Estimates from a network trained on simulations for materials that may not exist (not simulated directly)

Formula & Space group & Functional & Remark & Result \\
\hline
bilayer NbPdTe5 & - & ML-r²SCAN+rVV10 & this method failed a lab check & work of separation 0.357 J/m² \\
HfGeS4 & Cmc21 & ML-r²SCAN+rVV10 & - & shear modulus 23.9 GPa \\